Machine-learned estimates follow: all values approximate what the named method would give, and none is a calculation or measurement. Some random noise has been added.

In this work, the interfacial dopant segregation energy for a single Ni interstitial at the buried interface of Ti0.8Si0.2O2-covered SiGe (100) (remark: an idealized interface; a learned potential made the glass) at the ML-predicted r2SCAN level is -0.19 eV.
Note that the ML-predicted r2SCAN best-site segregation energy for the S interstitial sitting between the Yb film and the SiGe (100) surface (remark: an idealized interface) is -6.6 eV.
In this work, the E_b (neutral defects, positive if bound) for the Pt-Se pair (Pt_i–Se_O) in bixbyite In2O3 (#206) at the ML-predicted HSE06 level is 0.80 eV.
In the ML-predicted r2SCAN description of the La (111)/Hf-terminated aluminium diboride-structured HfB2 (0001) interface with 1.0e15 atoms/cm² of C (remark: not checked against measurements), the work of adhesion (energy per area to part the interface into relaxed surfaces, leaving the impurity where the energy is lower) is about 3.9 J m-2.
With the ML-predicted HSE06 functional, the binding energy E_b (neutral pair from neutral constituents, positive if bound) for a defect pair of a boron-on-germanium substitution and a silver-on-silicon substitution in zinc-blende SiGe (ordered alloy) works out to 0.6 eV.
According to ML-predicted HSE06, the complex binding energy (positive if bound) for neutral defects for interstitial Cr next to interstitial Mo in BN (F-43m) equals 4.1 eV.
In ML-predicted r2SCAN, the energy of segregation (dopant at the optimal interface site minus dopant in the semiconductor) associated with an extra Ti atom between lattice sites at the Pd3P/SiGe (100) interface (remark: an idealized interface) is about -2.1 eV.
ML-predicted HSE06 predicts the binding energy (positive if they attract) (between neutral defects) for a vacancy of In next to Cl on O's site in bixbyite In2O3 (Ia-3) to be 3.4 eV.
The ML-predicted HSE06 value of the association energy (neutral pair from neutral constituents, positive = bound) for the Fe-Ti pair (Feᵢ–Tiᵢ) in elemental silicon is 1.41 eV.
Within ML-predicted HSE06, the capture energy (drop in energy on adding one neutral interstitial to the neutral cluster) for one Au atom in an interstitial position attached to a vacant site bordered by one In in substitutional positions in diamond-cubic Ge (Fd-3m) comes to 3.8 eV.
With the ML-predicted HSE06 functional, the E_bind (neutral pair from neutral constituents, energy released on pairing) for magnesium on a lattice site paired with a nitrogen interstitial in α-germanium works out to 2.0 eV.
As for In on Ge's site next to S on Si's site in zinc-blende SiGe (F-43m, an ordered alloy), the binding energy E<sub>b</sub> for neutral defects (> 0 is attractive) with ML-predicted HSE06 comes out at 2.10 eV.
Density functional theory with ML-predicted HSE06 puts the binding energy (isolated defects minus complex) for neutral defects for the tungsten–vacancy pair (W_Ge–V_Ge) in germanium (Ge) at 2.1 eV.
The binding energy (positive if they attract) (between neutral defects) obtained with ML-predicted HSE06 for tungsten in an interstitial position complexed with platinum substituting for boron (W_i–Pt_B) in h-BN is 2.63 eV.
At the ML-predicted r2SCAN level, the solute segregation energy (energy with the dopant at its preferred interface site less that with it in the semiconductor) for the Rh (fcc)/SiGe (100) interface with Ni at an interstitial site (remark: an idealized interface) is about -1.3 eV.
